Machine-learning estimates, not calculations

Crystal  Method  Remark  Result
monoclinic Ti₈Se₃ (20-1)/marcasite-type OsSb₂ (010) interface  surrogate r2SCAN+rVV10  this method failed a lab check: work of separation  work per unit area to separate the interface into two free surfaces 3.5 J/m^2
α-Al (100)/orthorhombic Y₃Ge₅ (011) interface  surrogate r2SCAN+rVV10  -  work per unit area to separate the interface into two free surfaces 1.7 J/m^2
TaN (110) (rock salt type)–Ce (111) interface  surrogate r2SCAN+rVV10  this method has passed no lab check, and failed one on pairs that react  reversible work per unit area to separate the interface into two free surfaces 3.9 J/m^2
B-terminated aluminium diboride-structured ZrB₂ (0001)–AgMg (110) interface  surrogate r2SCAN+rVV10  this method has passed no lab check, and failed one on pairs that react  reversible work per unit area to separate the interface into two free surfaces 3.3 J/m^2
tetragonal CuGaS₂ (110)/SnSe (100) [Pnma] interface  surrogate r2SCAN+rVV10  -  work per unit area to separate the interface into two free surfaces 0.3 J/m^2
Fd-3m Si(111) on Cmcm InI(001)  surrogate r2SCAN+rVV10  -  work per unit area to separate the interface into two free surfaces 1.1 J/m^2
413 MAX phase AlTi₄N₃ (0001)/orthorhombic Cs₂Se₃ (110) interface  surrogate r2SCAN+rVV10  this method failed a lab check: work of separation  work per unit area to separate the interface into two free surfaces 1.4 J/m^2
tetragonal Sr₃Ti₂O₇ (001)/orthorhombic AgCuS (110) interface  surrogate r2SCAN+rVV10  -  work per unit area to separate the interface into two free surfaces 0.9 J/m^2
hexagonal TiB₂ (10-12)/orthorhombic Ag₂BaSnS₄ (001) interface  surrogate r2SCAN+rVV10  this method failed a lab check: work of separation  work per unit area to separate the interface into two free surfaces 2.4 J/m^2
Fm-3m TiN(100) on Fm-3m CoO(100)  surrogate r2SCAN+rVV10  this method failed a lab check: work of separation  work per unit area to separate the interface into two free surfaces 3.2 J/m^2
C2/m TaSb2(001) on I4/mcm Zr2Ni(110)  surrogate r2SCAN+rVV10  -  work per unit area to separate the interface into two free surfaces 3.3 J/m^2
cubic ZrC (100)/cubic Ca₃BiN (100) interface  surrogate r2SCAN+rVV10  this method failed a lab check: work of separation  work per unit area to separate the interface into two free surfaces 1.4 J/m^2